These calculated values have been blurred a little, so none is exact

Crystal & Space group & System & Method & Migration barrier E$_{m}$ in the [0 0 1] direction [eV] \\
\hline
monoclinic HfO$_{2}$ & P2$_{1}$/c & migration of the Ta$_\text{Hf}$–Va$_\text{Hf}$ pair, -3 charge state & approximate HSE & 3.54 \\